Estimated by a model fitted to DFT

The copper-carbon pair (Cuᵢ–Cᵢ) in monoclinic HfO₂ [P2₁/c, No. 14] was studied in ML-predicted HSE, where its binding energy of the complex for Cᵢ⁰ + Cuᵢ⁺ -> (Cᵢ–Cuᵢ)⁺ (energy released on pairing) equals 0.75 eV.